# Learned estimates of DFT results for real and hypothetical materials

ML-HSE06 + spin-orbit coupling run on InxGa1−xAs (x = 0.625)/AlAs1−xSbx (x = 0.6875) heterojunction, pseudomorphic on InP(110) (remark: this method failed a lab check) finished: electron barrier from the first layer into the second = 0.81 eV
ML-r2SCAN meta-GGA run on GdDySe2O8F2 (space group P21/c), absolute temperature 300 K finished: isotopically pure lattice thermal conductivity = 1.53 W/(m K)
ML-r²SCAN+rVV10 run on a-Si0.87Al0.13OxNy (N/(N+O) = 0.41) (remark: a learned potential made the glass) finished: formation energy = -2.11 eV/atom
ML-r²SCAN with HSE06 band edges run on LaMg2CoS2O6 (space group R-3m), F dopant on an O site (remark: further charges may be stable) finished: transition level above valence band (+1/0) = 1.65 eV
ML-r2SCAN meta-GGA run on Zr3Ga10Sn5Pt15 (space group P4/mmm) finished: bulk modulus = 154 GPa
ML-r2SCAN meta-GGA run on Na3GaB4O9 (space group P21/m) finished: mean electron effective mass = 0.58 electron masses
ML-r²SCAN+rVV10 with HSE06 band edges run on sodium bifluoride (01-12) grown on hexagonal boron nitride (0001) finished: valence offset (film less substrate) = -3.35 eV
ML-r2SCAN meta-GGA run on Sc2CoAu (space group P4/mmm) finished: bulk modulus = 108 GPa
ML-r2SCAN meta-GGA run on a-B0.8Ca0.2O1.4 (remark: a learned potential made the glass) finished: static dielectric constant = 5.97
ML-r2SCAN meta-GGA run on Hf2MnPd9 (space group P4/mmm) finished: plasma frequency = 3.68 eV
ML-r²SCAN+rVV10 run on CaGe2Br6 (space group C2/m) finished: mean electron effective mass = 0.53 electron masses
ML-HSE06 hybrid DFT run on NaSnB6 (space group Cmce), B monovacancy (remark: further charges may be stable) finished: transition level above valence band (+1/0) = 1.02 eV
ML-r²SCAN+rVV10 with HSE06 band edges run on indium(I) bromide (010) grown on zinc selenide (100), coincidence cell 2 finished: valence offset (film less substrate) = 0.56 eV
ML-r2SCAN meta-GGA run on Hf3N2 (space group R-3c), (01-12) surface plane finished: adsorption energy of N by r2SCAN = -2.26 eV
an ML model of a dielectric-dependent hybrid + spin-orbit coupling run on lanthanum scandate/lead metastannate heterojunction, pseudomorphic on PbSn0.75Ti0.25O3(001) (remark: this method failed a lab check) finished: electron barrier from the first layer into the second = -2.54 eV
ML-r2SCAN meta-GGA run on VMo3 (space group Fm-3m), neutral Mo vacancy, Mo-rich finished: formation energy = 3.52 eV
ML-r²SCAN+rVV10 run on FeAl6 (001)/CdZnTe2 (100) [zincblende (110)] interface, coincidence cell 2 (remark: this method failed a lab check) finished: work of separation = 0.99 J/m²
ML-r²SCAN+rVV10 run on LaTe2O homobilayer (remark: this method failed a lab check) finished: work of separation = 0.383 J/m²
ML-r²SCAN+rVV10 with HSE06 band edges run on aluminum (111)/zinc tin phosphide (110) interface (remark: this method failed a lab check) finished: electron barrier = 0.81 eV
ML-r2SCAN meta-GGA run on Mg2Mn2Ni2Ge2Pd (space group Ibam) finished: plasma frequency = 3.10 eV
ML-r²SCAN+rVV10 with HSE06 band edges run on rhombohedral alumina (01-12) grown on beryllium silicon nitride (010) finished: valence offset (film less substrate) = -1.52 eV
ML-r2SCAN meta-GGA run on solid solution of indium in gold at a temperature of 450 K finished: free energy of segregation to grain boundaries = -0.27 eV
ML-r²SCAN+rVV10 run on Li4BaTe3 (space group P4/mmm) finished: predicted band gap = 1.97 eV
ML-HSE06 hybrid DFT run on C18H32N8O6PtS4 (space group P-1), (010) surface plane, from the bulk band edges finished: ionization potential = 5.60 eV